Estimated by a model fitted to DFT

formula	method	remark	interfacial work of separation [J/m2]
Hf$_{2}$S (0001) grown on TiO$_{2}$ (100) (P4$_{2}$/mnm)	ML-estimated r2SCAN+rVV10	this method failed a lab check: work of separation	3.12